Estimated by a model fitted to DFT

the Mg(10-11) (P6_3/mmc)/NbRuSb(110) (F-43m) interface was studied in surrogate r2SCAN+rVV10 (remark: this method failed a lab check: work of separation), where its separation work equals 2.06 J/m^2.

P-6m2 TaN(10-10) on R-3m KHoS2(10-14) was studied in surrogate r2SCAN+rVV10 (remark: this method failed a lab check: work of separation), where its separation work equals 0.76 J/m^2.

Within surrogate r2SCAN+rVV10, the HfW2(110) (Fd-3m)/Te(10-10) (P3_121) interface (remark: this method failed a lab check: work of separation) is found to have a separation work of 3.35 J/m^2.

the Mo2N(100) (I4_1/amd)/Pd(110) (Fm-3m) interface was studied in surrogate r2SCAN+rVV10, where its separation work equals 3.68 J/m^2.

the YSi2(11-20) (P6/mmm)/Li2S(110) (Fm-3m) interface was studied in surrogate r2SCAN+rVV10 (remark: this method failed a lab check: work of separation), where its separation work equals 0.51 J/m^2.

Within surrogate r2SCAN+rVV10, the Nb(110) (Im-3m)/SrSb2O6(11-20) (P-31m) interface (remark: this method failed a lab check: work of separation) is found to have a separation work of 4.14 J/m^2.

Within surrogate r2SCAN+rVV10, the YPt3(100) (Pm-3m)/K2HgO2(001) (I4/mmm) interface (remark: this method failed a lab check: work of separation) is found to have a separation work of 0.61 J/m^2.

Within surrogate r2SCAN+rVV10, Fm-3m La(110) on I4/mmm WSi2(101) is found to have a separation work of 3.09 J/m^2.

Within surrogate r2SCAN+rVV10, the NdAlO3(10-14) (R-3c)/Bi4Ge3O12(110) (I-43d) interface is found to have a separation work of 1.48 J/m^2.

the La(0001) (P6_3/mmc)/AgAlS2(110) (I-42d) interface was studied in surrogate r2SCAN+rVV10 (remark: this method failed a lab check: work of separation), where its separation work equals 1.82 J/m^2.

the TiTc(111) (Pm-3m)/GaP(111)B (F-43m) interface was studied in surrogate r2SCAN+rVV10 (remark: this method failed a lab check: work of separation), where its separation work equals 4.26 J/m^2.

P63/m Nb3Te4(10-10) on P63/mmc Ti2GaC(0001) was studied in surrogate r2SCAN+rVV10, where its separation work equals 2.48 J/m^2.

Pnnm PtGe2(010) on P-43m Cu3TaSe4(100) was studied in surrogate r2SCAN+rVV10 (remark: this method failed a lab check: work of separation), where its separation work equals 0.76 J/m^2.

Within surrogate r2SCAN+rVV10, Mg(0001)/β-YF3-structured YF3(001) (remark: this method failed a lab check: a work of adhesion's change between two substrates) is found to have an ideal work of separation (W_sep) of 0.67 J/m^2.

the Zr2Si(211) (I4/mcm)/LaSn3(110) (Pm-3m) interface was studied in surrogate r2SCAN+rVV10, where its separation work equals 2.28 J/m^2.

the Cu(111) (Fm-3m)/MgAl2Se4(0001) (R-3m) interface was studied in surrogate r2SCAN+rVV10 (remark: this method failed a lab check: work of separation), where its separation work equals 0.5 J/m^2.

the Ni3S2(10-11) (R32)/CoGa(110) (Pm-3m) interface was studied in surrogate r2SCAN+rVV10, where its separation work equals 1.91 J/m^2.

Within surrogate r2SCAN+rVV10, P21212 Pd7Se4(010) on P63/mmc Mg(10-10) is found to have a separation work of 2.76 J/m^2.

Within surrogate r2SCAN+rVV10, the BeO2H2(001) (P2_12_12_1)/BaS(100) (Fm-3m) interface is found to have a separation work of 0.67 J/m^2.

the Ti(0001) (P6_3/mmc)/Lu(10-10) (P6_3/mmc) interface was studied in surrogate r2SCAN+rVV10, where its separation work equals 3.34 J/m^2.

the MnIr(112) (P4/mmm)/ThN(111) (Fm-3m) interface was studied in surrogate r2SCAN+rVV10, where its separation work equals 3.67 J/m^2.

Within surrogate r2SCAN+rVV10, the TiN(100) (Fm-3m)/Rb2S(111) (Fm-3m) interface (remark: this method failed a lab check: work of separation) is found to have a separation work of 0.28 J/m^2.

the BaAgSb(10-10) (P6_3/mmc)/CsAu(110) (Pm-3m) interface was studied in surrogate r2SCAN+rVV10, where its separation work equals 0.48 J/m^2.

Cmcm Hf3AlN(001) on Cmcm YSi(010) was studied in surrogate r2SCAN+rVV10, where its separation work equals 1.9 J/m^2.